At the ML-DFT-r2SCAN level, a neutral Se vacancy in Cs2BaSn2Se4 (space group C2/m) (Se-rich) shows a ΔE_f of 2.49 eV.